amorphous Si43Pt30Sc27 oxide by ML-r2SCAN (remark: a learned potential made the glass) → formation energy -2.7 eV/atom